Learned estimates of DFT results (not first-principles results)

We ran ML-r2SCAN on AlCu3Ti2 in #65 and found that its E_form is -0.2 eV per atom.
We ran ML-r2SCAN+rVV10 with HSE06 band edges on the Ag2SiS3(001)/La2Si2O7(011) heterojunction and found that its valence band step from La2Si2O7 to Ag2SiS3 is 1.2 eV.